Estimated by a model fitted to DFT

formula	space group	case	functional	remark	result
zinc-blende GaAs	-	complex of the Mn_Ga substitutional defect and one Ga atom in place of a host As atom at nearest-neighbour separation	ML-predicted HSE06	-	charge-neutral pair binding energy 1.08 eV
rutile SnO2	P42/mnm	nearest-neighbor pair of Mg substituting for Sn and Cl on the O site	ML-predicted HSE06	shallow levels aren't counted	energy of the +1/0 transition above the valence band top 0.7 eV
SiC	-	F_C–V_C complex with charge 0, 3C	surrogate HSE06	-	activation energy for migration 3.97 eV
zinc-blende GaP	-	Cd on the Ga site next to substitutional Hf on the Ga sublattice	estimated HSE06	-	pair binding energy at total charge 0 0.39 eV
bixbyite In2O3	-	nearest-neighbor pair of S substituting for O and Nb in place of one In atom	ML-estimated HSE06	shallow levels aren't counted	E(+6/+4) − E_VBM 0.36 eV
α-quartz SiO2	-	Zr at a site normally held by Si adjacent to the N_i defect	ML-predicted HSE06	-	binding energy associated with Zr_Si(0) + N_i(-1) → Zr_Si–N_i(-1) 0.6 eV
α-Al2O3	R-3c	Ga-on-Al substitution adjacent to N substituting for O	ML-estimated HSE06	shallow levels aren't counted	+1/0 level, VBM-referenced 1.34 eV
monoclinic ZrO2	-	Al on Zr's site next to P on O's site	surrogate HSE06	shallow levels aren't counted	ε(+2/-2) − E_V 3.06 eV